Estimates, from a fitted model

# ML-estimated highest optical phonon frequency [cm⁻¹]; ML-estimated volume per atom [Å³]; ML-estimated Debye θ [K]
Sr0.2Cd0.8O, 420 13.70 351
CdCrF6Na, 570 13.30 341
AuI3, 180 37.5 104
As2S7Ti, 500 22.8 234
Sr9Zn6Mo2N14, 780 16.11 373
Ba2InMoO6, 770 14.10 433
Ga3SbS6, 410 23.1 248
Co2O2Tl, 560 14.24 230
Cl3K2Se2, 300 30.0 166
K3H3C3S3N4, 3200 17.75 215
Ba3F2Ge, 220 29.5 213
K0.11H0.15Mn0.2Mg0.8O2.05, 1300 11.92 496
ZrNF, 680 12.38 513
F6K2Mo, 620 15.68 279
Eu0.05Gd0.95H3O3, 3400 8.98 387
H8Ho9Ti, 950 17.08 282